Properties predicted by machine learning for real and hypothetical materials.

compound; space group; system; method; formation energy [eV]
TlY(AsO4)2; I-4m2; neutral vacancy on the O sublattice, under oxygen-rich conditions; ML-DFT (r2SCAN); 2.0